In₂WN₂ (P3̄m1); ML-DFT (PBEsol); energy of formation: -0.24 eV per atom
Ca₅Zr₃Ge₆SiTeO₂₈ (Pm); ML-r2SCAN meta-GGA; energy of formation: -2.62 eV per atom